# Neural-network predictions for materials that may not exist

ML-r²SCAN+rVV10 run on CdBeS2 [I-42d, #122], temperature: 300 finished: direction-averaged phonon thermal conductivity of the isotopically pure crystal at 300 K from the Boltzmann transport equation with r2SCAN = 9.5 W/m·K
ML-r2SCAN meta-GGA run on MgCN2 [P-1, #2] finished: direction-averaged phonon thermal conductivity of the isotopically pure crystal at 300 K from the Boltzmann transport equation with r2SCAN = 16.3 W/m·K
ML-r²SCAN+rVV10 run on ZrSnNSeI [Pmmn, #59], temperature: 300 finished: direction-averaged phonon thermal conductivity of the isotopically pure crystal at 300 K from the Boltzmann transport equation with r2SCAN = 4.2 W/m·K
ML-r2SCAN meta-GGA run on Tl2CaF8 [C2/m], at 300 K finished: lattice thermal conductivity without isotope scattering = 1.62 W/m·K
ML-r2SCAN meta-GGA run on GdGaO3 [Pnma, #62], 300 K finished: lattice thermal conductivity without isotope scattering = 6.7 W/m·K
ML-r²SCAN+rVV10 run on Sm4Sc3Bi9S24 [P21/m, #11] finished: direction-averaged phonon thermal conductivity of the isotopically pure crystal at 300 K from the Boltzmann transport equation with r2SCAN = 1.18 W/m·K
ML-r2SCAN meta-GGA run on Cu2HgSiSe3S [Cm] finished: direction-averaged phonon thermal conductivity of the isotopically pure crystal at 300 K from the Boltzmann transport equation with r2SCAN = 1.23 W/m·K
ML-r2SCAN meta-GGA run on BaPtO3 [P63mc, #186] finished: direction-averaged phonon thermal conductivity of the isotopically pure crystal at 300 K from the Boltzmann transport equation with r2SCAN = 11.5 W/m·K